Y2ZrP [Fm-3m, No. 225]; ML-DFT-r2SCAN; compression modulus 76 GPa
Ti2Ta4VCr11 [P-3m1, No. 164]; ML-DFT-r2SCAN; compression modulus 228 GPa
Ca8Ni3Sn2B32 [Pbam, No. 55]; ML-DFT-r2SCAN; compression modulus 151 GPa
Sr3Cu4Ge4 [Immm]; ML-DFT-r2SCAN; compression modulus 67 GPa
Sr10Ca16NdAl7Ag2 [R-3m, No. 166]; ML-DFT-r2SCAN; compression modulus 23 GPa
Mn3(PO4)2 [P2_1/c, No. 14]; ML-r2SCAN+U; compression modulus 87 GPa
V2Nb3Cr4 [P-3m1, No. 164]; ML-DFT-r2SCAN; compression modulus 147 GPa
YAu2Ir15 [P3m1, No. 156]; ML-DFT-r2SCAN; compression modulus 296 GPa